{"formula": "LiSnP", "sg": "P63mc", "case": "P vacancy", "xc": "ML-DFT-HSE06", "remark": "further charges may be stable", "E(1+/0) - E_VBM [eV]": 0.31}
{"formula": "Ti3Zr2Pb5O15", "sg": "Pmm2, orthorhombic", "case": "Ho dopant on a Pb site", "xc": "an ML model of the study of a defect (r²SCAN, against HSE06's band edges, with one trapped carrier's self-interaction removed)", "remark": "further charges may be stable", "defect formation enthalpy at mid-gap E_F under the growth conditions most favourable to the defect [eV]": 0.26}
{"formula": "Zn5P2Se2", "sg": "P-4m2", "xc": "ML-r²SCAN+rVV10", "G [GPa]": 37.1}
{"formula": "VOs3", "sg": "Pm-3m", "case": "(221) surface", "xc": "ML-DFT-r2SCAN", "surface formation energy [J/m2]": 3.13}